# ML estimates for known or invented materials (not first-principles results)

formula & theory & remark & E$_c$ − E$_F$ at the interface [eV] \\
\hline
P63/mcm Mn5Ge3(0001) on R-3m GaSiTe(0001) & ML-r²SCAN+rVV10 with HSE06 band edges & this method failed a lab check & 0.4 \\
Fm-3m Al(111) on P42/mnm SnO2(110) & ML-r²SCAN+rVV10 with HSE06 band edges & this method failed a lab check & -0.4 \\